# A fitted model's guesses for materials that may not exist

In₀.₄₃₇₅Ga₀.₅₆₂₅As₀.₆₂₅P₀.₃₇₅/Al₀.₃₁₂₅Ga₀.₆₈₇₅As₀.₈₇₅P₀.₁₂₅ heterojunction (substrate: GaAs(001)) by ML-HSE06 with spin–orbit coupling (remark: this method failed a lab check) → electron barrier from the first layer into the second 0.4 eV
La2Mo2O7 (I41/a) by ML-r2SCAN+U → hole mass 2.1 m_e